Surrogate-model predictions

- Pnnm OsSb2(101) on a F-43m CdTe(100) substrate: estimated r²SCAN+rVV10 work of separation 0.86 J/m²
- Fm-3m Pt(100) on a Fdd2 PdF4(010) substrate: estimated r²SCAN+rVV10 (remark: this method failed a lab check: work of separation) work of separation 1.97 J/m²
- Pm-3m AuZn(110) on an I4/mcm CuAl2(211) substrate: estimated r²SCAN+rVV10 work of separation 2.29 J/m²
- Fm-3m YP(100) on a P6_3/mmc Re(10-10) substrate: estimated r²SCAN+rVV10 work of separation 2.88 J/m²
- aluminium diboride-type ScB2(10−11) with a CuPd(110) overlayer: estimated r²SCAN+rVV10 (remark: this method has passed no lab check, and failed one on pairs that react) work of separation 3.44 J/m²
- Pm-3m ScAl3(100) on a Fm-3m TbN(100) substrate: estimated r²SCAN+rVV10 (remark: this method failed a lab check: work of separation) work of separation 1.64 J/m²
- I-4 Ni3P(100) on a Cmcm ScGe2(010) substrate: estimated r²SCAN+rVV10 work of separation 3.21 J/m²
- Fm-3m Pd(100) on a Pna2_1 CdP2(010) substrate: estimated r²SCAN+rVV10 (remark: this method failed a lab check: work of separation) work of separation 2.77 J/m²
- Pm-3n W(100) on P63/mmc MnAs(10-11): estimated r²SCAN+rVV10 work of separation 3.56 J/m²
- Fm-3m SrS(100) on a P-3m1 CaCd2P2(10-11) substrate: estimated r²SCAN+rVV10 work of separation 0.69 J/m²
- P4/nmm BiOBr(001) on a Fd-3m MgIn2S4(100) substrate: estimated r²SCAN+rVV10 work of separation 0.18 J/m²
- Pm-3m FeCo(110) on a R-3 CaSnO3(01-12) substrate: estimated r²SCAN+rVV10 (remark: this method failed a lab check: work of separation) work of separation 1.72 J/m²
- Pnma PdGe(011) on a P6_3/mmc Tc(10-10) substrate: estimated r²SCAN+rVV10 work of separation 3.16 J/m²
- Im-3m Ta(110) on an Im-3m Fe(100) substrate: estimated r²SCAN+rVV10 work of separation 5.07 J/m²
- Fd-3m ZrW2(111) on a R-3m Bi(01-12) substrate: estimated r²SCAN+rVV10 work of separation 3.25 J/m²
- I4/mcm CuAl2(101) on Pm-3m BaMoO3(100): estimated r²SCAN+rVV10 work of separation 1.9 J/m²
- Pm-3n W(110) on a Pm-3n Mo3Ge(110) substrate: estimated r²SCAN+rVV10 work of separation 6.86 J/m²
- P-6m2 ZrTe(11-20) on a Fm-3m SnTe(100) substrate: estimated r²SCAN+rVV10 (remark: this method failed a lab check: work of separation) work of separation 1.2 J/m²
- Fm-3m Co2FeSi(111) on a F-43m GaAs(110) substrate: estimated r²SCAN+rVV10 (remark: this method failed a lab check: work of separation) work of separation 2.56 J/m²
- P4/mmm K2PdCl4(100) on I-42d CuInSe2(101): estimated r²SCAN+rVV10 work of separation 0.21 J/m²
- Pnma Pd3B(010) on a Fm-3m Ag(111) substrate: estimated r²SCAN+rVV10 work of separation 2.38 J/m²
- rock salt-type KCl(001) with a Rh(001) overlayer: estimated r²SCAN+rVV10 (remark: this method failed a lab check: a work of adhesion's change between two substrates) work of separation 0.58 J/m²
- Fm-3m Cu(110) on a Pnma ScAlO3(001) substrate: estimated r²SCAN+rVV10 (remark: this method failed a lab check: work of separation) work of separation 1.31 J/m²
- I4/mmm TiAl3(101) on a P-62m Pd2Ge(10-10) substrate: estimated r²SCAN+rVV10 work of separation 3.54 J/m²
- Pm-3n Nb3Sn(110) on a Fm-3m RbI(110) substrate: estimated r²SCAN+rVV10 (remark: this method failed a lab check: work of separation) work of separation 0.75 J/m²
- P2_1/c MoO2(010) on a R-3m Sb2Te2Se(0001) substrate: estimated r²SCAN+rVV10 (remark: this method failed a lab check: work of separation) work of separation 0.27 J/m²
- Fm-3m Au(100) on Cmcm CaPtO3(110): estimated r²SCAN+rVV10 (remark: this method failed a lab check: work of separation) work of separation 1.7 J/m²
- Cmcm NaAlF4(010) on Pm-3m CsBr(110): estimated r²SCAN+rVV10 work of separation 0.3 J/m²
- R-3c Al2O3(0001) on a P-3m1 Ge2Sb2Te5(0001) substrate: estimated r²SCAN+rVV10 work of separation 0.41 J/m²
- Fm-3m LaTe(100) on a Cc Ga2Se3(010) substrate: estimated r²SCAN+rVV10 (remark: this method failed a lab check: work of separation) work of separation 1.37 J/m²
- Ca(111) on MoB2(01−12) (rhombohedral MoB2 structure): estimated r²SCAN+rVV10 (remark: this method has passed no lab check, and failed one on pairs that react) work of separation 2.36 J/m²
- TiSi2(001) (C49 type) with a Ta(110) overlayer: estimated r²SCAN+rVV10 (remark: this method has passed no lab check, and failed one on pairs that react) work of separation 4.55 J/m²